Machine-learning estimates, not calculations

Calculations on Y at the Hf position adjacent to N at an interstitial site in monoclinic HfO<sub>2</sub> (No. 14) with ML-DFT-HSE06 yield a binding energy of the complex ((Y<sub>Hf</sub>-N<sub>i</sub>)[+] from Y<sub>Hf</sub>[−] + N<sub>i</sub>[2+], > 0 is attractive) of 0.77 eV.
With ML-DFT-HSE06, we obtain for Te at the Si position adjacent to Cl at an interstitial site in 4H-SiC a binding energy of the complex ((Te<sub>Si</sub>-Cl<sub>i</sub>)[3+] from Te<sub>Si</sub>[2+] + Cl<sub>i</sub>[+], > 0 is attractive) of -1.01 eV.